Read every value below as a machine-learned estimate of what the stated method would give, not as a calculation or measurement. Some random noise has been added.

When Zn at an interstitial site at the boundary between Ge(111) and a film of Ca5Si3 (relaxed from COD 1525743) (remark: an idealized interface) is treated with ML-r2SCAN, the dopant segregation energy is -2.41 eV.
Density functional theory with ML-HSE06 puts the neutral binding energy (referenced to the two isolated neutral defects, positive if pairing is favoured) for SiGe, ordered as zinc blende (the real alloy is random) containing the Au_Si substitutional defect and Au on the Ge sublattice as nearest neighbours at about 0.6 eV.
Method: ML-HSE06; property: pair dissociation energy (energy needed to split the neutral pair into isolated neutral defects); structure: As substituting for Si and Sb at a site normally held by Si side by side in SiGe, ordered as zinc blende (the real alloy is random); value: about 0.2 eV.
The table lists the ML-r2SCAN segregation energy (dopant energy at the best interface site minus that inside the semiconductor) for interstitial Mo at the interface between NbB and Si(001) (remark: an idealized interface) as about -2.9 eV.
The table lists the ML-HSE06 interstitial detachment energy (cost of moving the added interstitial far from the cluster, all species neutral) for the Na interstitial added to a single Se4V defect in germanium as 1.9 eV.
The ML-HSE06 number for the pair binding energy (energy of the isolated neutral defects minus that of the neutral pair) of P occupying one Si site with the Sb-on-Ge substitution as its nearest neighbour in SiGe (F-43m) is about 0.62 eV.
Here the defect-pair binding energy (all species neutral, positive for attraction) for a single Cd atom replacing Ge as a nearest neighbour of substitutional S on the Si site in SiGe is given by ML-HSE06 as 2.7 eV.
Entry for a film of Cu3Au(111) on CaF2(111) (fluorite structure) with 9.0 Cl atoms per square nanometre at the interface (remark: not checked against measurements): ML-r2SCAN relaxed work of separation = about 0.0 J/m².
Result for the Ni(001)/ZrO2(-111) (baddeleyite structure) junction incorporating 6.8e14 S atoms per square centimetre (remark: this method failed a lab check: a work of adhesion's change between two substrates), ML-r2SCAN+rVV10 level, work of adhesion (energy per area to part the interface into relaxed surfaces, leaving the impurity where the energy is lower): 0.9 J/m2.
[ML-r2SCAN] The relaxed work of separation (impurity left on the energetically preferred surface) for Bi(0001) on SiO2(110) (rutile structure) with Ti impurities at 4.0e14 cm⁻² between them (remark: not checked against measurements) is 0.7 J/m².
Question: For the Rh(111)/X1 oxyorthosilicate-type La2SiO5(100) junction incorporating 9.5e14 Si atoms per square centimetre (remark: this method failed a lab check: a work of adhesion's change between two substrates), what is the relaxed separation energy per unit area in ML-r2SCAN+rVV10? Answer: 1.5 J/m².
